According to ML-HSEsol, O4SeTi in #46 has an electronic dielectric constant of 4.43.
At the ML-r²SCAN with HSE06 band edges level, a titanium-for-hafnium substitution in Ca4Cd3Hf4O24ZnZr4 in #2 (at the defect's most favorable μ limit) (remark: further charges may be stable) shows a defect formation enthalpy with the Fermi energy at midgap of 0.52 eV.
According to ML-RPBE, the (103) facet of Al4Cu3 in #139 has an O adsorption energy (RPBE) of -1.51 eV.
At the ML-r²SCAN+rVV10 level, the AuAgCl4 bilayer (remark: this method failed a lab check) shows a W_sep of 0.233 J/m2.